Machine-learning estimates, not calculations

Q: What does ML-predicted r2SCAN+rVV10 give for the Sn(100)/N-ended Ta₂N(0001) (ε-Fe2N structure) interface (remark: this method has passed no lab check, and failed one on pairs that react)?
A: The work of separation is 0.98 J/m².

Q: What does ML-predicted r2SCAN+rVV10 give for I4/m Hf5Te4(110) on P4/mmm TiAl(101)?
A: The work of separation is 1.87 J/m².

Task: estimate the ML-predicted r2SCAN+rVV10 result for orthorhombic AgCuS(010) covered by perovskite GdScO₃(001).
Answer: work of separation 0.99 J/m²

Q: What does ML-predicted r2SCAN+rVV10 give for Pm-3m LaSn3(100) on I41/amd MoB(001)?
A: The work of separation is 2.4 J/m².

Q: What does ML-predicted r2SCAN+rVV10 give for Pm-3m TmTl(111) on R-3c ScBO3(10-14) (remark: this method failed a lab check: work of separation)?
A: The work of separation is 1.29 J/m².

Task: estimate the ML-predicted r2SCAN+rVV10 result for trigonal Te(101̄0) covered by monoclinic Ga₂O₃(100).
Answer: work of separation 0.34 J/m²

Task: estimate the ML-predicted r2SCAN+rVV10 result for Fd-3m YRh2(100) on P63/mmc Ru(10-10).
Answer: work of separation 4 J/m²

Q: What does ML-predicted r2SCAN+rVV10 give for cubic K₂Se(111) covered by CsCl-type PrHg(111) (remark: this method failed a lab check: work of separation)?
A: The work of separation is 0.84 J/m².

Task: estimate the ML-predicted r2SCAN+rVV10 result for hexagonal InGaO₃(112̄0) covered by cubic Co₂MnGa(110) (remark: this method failed a lab check: work of separation).
Answer: work of separation 2.08 J/m²

Q: What does ML-predicted r2SCAN+rVV10 give for orthorhombic GdAlO₃(001) covered by bcc K(110) (remark: this method failed a lab check: work of separation)?
A: The work of separation is 0.62 J/m².

Task: estimate the ML-predicted r2SCAN+rVV10 result for orthorhombic ZnGeN₂(010) covered by cubic ZrMo₂(110) (remark: this method failed a lab check: work of separation).
Answer: work of separation 3.41 J/m²

Q: What does ML-predicted r2SCAN+rVV10 give for cubic NaCl(100) covered by tetragonal LaOCl(001)?
A: The work of separation is 0.42 J/m².